Properties predicted by machine learning for real and hypothetical materials.

* Al$_3$C(100) surface (P1, no. 1): ML-DFT-r2SCAN γ$_{surf}$ 1.15 J/m2
* Al$_3$CuEu (I4mm, no. 107): ML-DFT-r2SCAN bulk resistivity at room temperature 14.7 μΩ cm
* SnThNSI (P4/nmm, no. 129): ML-DFT-HSE06 predicted VBM–CBM gap 1.15 eV
* BAs(110)/LaSn$_3$ interface: ML-r2SCAN with HSE06 band edges (remark: this method failed a lab check) φ$_{Bn}$ 1.62 eV
* defect chalcopyrite ZnAl$_2$Se$_4$(100) grown on stannite Ag$_2$ZnSnS$_4$(001): ML-r2SCAN+rVV10 with HSE06 band edges E$_v$(film) - E$_v$(substrate) -2.26 eV
* 1L MoSSe (Se side down) on a Ru(10-11) electrode: ML-r2SCAN+rVV10 with HSE06 band edges (remark: this method failed a lab check) φ$_{Bn}$ 0.98 eV
* TaB2 on ZnS(001): ML-DFT-r2SCAN specific interface energy γ$_i$ 0.80 J/m2
* Pbca PdS2(001) on P42/nmc ZrO2(101): ML-r2SCAN+rVV10 with HSE06 band edges E$_v$(film) - E$_v$(substrate) 2.70 eV
* GaZrPd$_2$(10-10) surface (P6$_3$/mmc, no. 194): ML-DFT-r2SCAN work function φ 4.26 eV
* a-Ti$_{48}$Si$_{26}$Ta$_{14}$Zr$_{12}$: ML-DFT-r2SCAN (remark: a learned potential made the glass) formation energy -0.33 eV per atom
* Cu$_2$MgP$_2$O$_8$ (C2, no. 5), at 300 K: ML-DFT-r2SCAN phonon thermal conductivity of the isotopically pure crystal 4.6 W m⁻¹ K⁻¹
* Ti$_{16}$PtSr$_{15}$O$_{48}$ (I4mm, no. 107): ML-DFT-r2SCAN isotopically pure average lattice thermal conductivity at 300 K (r2SCAN, BTE) 2.67 W m⁻¹ K⁻¹
* NiSnGeH3F3 (C2/c): ML-r2SCAN+U electron effective mass 1.18 m_0
* NiMg$_3$Sr(111) surface (Pm-3m, no. 221): ML-DFT-PBEsol work function φ 3.09 eV
* Fm-3m Ag(100) on Fm-3m CoSi2(111): ML-r2SCAN+rVV10 (remark: this method failed a lab check) work of separation (WoS) 2.28 J/m2
* BaHgGeS4 (Ama2): ML-r2SCAN+rVV10 electron effective mass 0.51 m_0
* ordered Mg$_{0.8}$Cd$_{0.2}$Se(11-20) surface (P3m1, no. 156), from the bulk band edges: ML-DFT-HSE06 ionization energy 6.36 eV
* In6TeO12 (R-3), Sn on In's site: ML-r2SCAN with HSE06 band edges (remark: further charges may be stable) (0/+1) charge transition level above the VBM 2.86 eV
* BiNaP$_2$Se$_6$ (P2$_1$, no. 4): ML-r2SCAN+rVV10 shear modulus of elasticity 12.0 GPa
* BiBeAgSe$_3$ (Cm, no. 8), nitrogen-for-selenium substitution, in the growth that favours it most: ML-r2SCAN+rVV10 with HSE06 band edges (remark: further charges may be stable) formation energy with the Fermi level at midgap 2.43 eV
* MgSr$_4$Ba$_{11}$O$_{16}$ (I4/mmm, no. 139): ML-DFT-r2SCAN electron effective mass 0.65 m_0
* non-crystalline Y$_2$O$_3$-TeO$_2$ (molar ratio 65.3:34.7): ML-r2SCAN+rVV10 (remark: a learned potential made the glass) formation energy -3.24 eV per atom
* non-crystalline ZnO-P$_2$O$_5$-In$_2$O$_3$ (molar ratio 86.4:7.4:6.2): ML-DFT-r2SCAN (remark: a learned potential made the glass) static k value 11.7
* CaBi2PtO6 (P-1): ML-DFT-r2SCAN hole effective mass m$_h$* 2.30 m_0
* BeTe(001)/ZrB$_{12}$ interface: ML-r2SCAN with HSE06 band edges (remark: this method failed a lab check) φ$_{Bn}$ 1.50 eV
* monoclinic Ga$_2$O$_3$(100) grown on orthorhombic KNbO$_3$(010): ML-r2SCAN+rVV10 with HSE06 band edges E$_v$(film) - E$_v$(substrate) 0.59 eV
* a-Sc$_{0.7}$In$_{0.3}$O$_{1.5}$/4H-SiC: ML-r2SCAN with hybrid band edges (remark: a learned potential made the glass; this method failed a lab check) conduction band discontinuity (insulator relative to the semiconductor) -0.57 eV
* BSb3Mo10C2N9 (C2221), (110) surface: ML-DFT-PBEsol work function φ 4.63 eV
* Gd$_6$TeO$_{12}$ (R-3, no. 148): ML-r2SCAN, with HSE06's ε∞ static ε$_r$ 15.7
* CdBeS2 (Pna21), S vacancy, in the growth that favours it most: ML-r2SCAN with HSE06 band edges (remark: further charges may be stable) formation energy with the Fermi level at midgap 1.70 eV
* amorphous SiO$_2$/HfO$_2$ with a mixed-oxide dipole layer (50% Li, 50% W): ML-DFT-r2SCAN (remark: a learned potential made the glass; this method failed a lab check; the HfO2 is largely crystalline) V$_t$ shift -0.651 V
* 3C-SiC(110)/Ta$_2$Co interface: ML-r2SCAN with HSE06 band edges (remark: this method failed a lab check) φ$_{Bn}$ 0.49 eV